formula, symmetry, system, functional, result
F4 Fr1 Hg1 Rb1, "I4mm, No. 107", -, ML-r²SCAN, estimated bandgap 2.54 eV
GdSc15O24, Pm, at 300 K, ML-r²SCAN, κ_lat without phonon-isotope scattering 6.4 W/(m·K)